These calculated values have been blurred a little, so none is exact

crystal, symmetry, system, method, remark, result
alpha-quartz SiO2, -, missing O atom beside a C atom occupying an O site, approximate HSE06, the host may rearrange around C_O–v_O(+4); C_O–v_O(+4) may not be converged; C_O–v_O(+2) has rearranged away from the named sites; the host may rearrange around C_O–v_O(+2); a lower state of C_O–v_O(+2) may be missing; C_O–v_O(+2) may not be converged, energy of the +4/+2 transition below the conduction band bottom 7.42 eV
wurtzite AlN, P63mc, O on N's site next to Ti on Al's site, approximate HSE06, -, ε(+2/+1) measured down from the conduction band edge 2.61 eV